{"compound": "Ga3CoY2", "space_group": "R-3m, #166", "method": "ML-r2SCAN+rVV10", "rigidity modulus [GPa]": 61}
{"compound": "Pt18Pd21Mn7Mg2", "space_group": "Immm, #71", "method": "ML-r2SCAN+rVV10", "rigidity modulus [GPa]": 74}
{"compound": "Au11Pt15Fe9Sc3", "space_group": "Immm, #71", "method": "ML-r2SCAN", "rigidity modulus [GPa]": 48.5}
{"compound": "Ti10Mg3Ba3O17", "space_group": "P-1, #2", "method": "ML-r2SCAN+U", "rigidity modulus [GPa]": 87}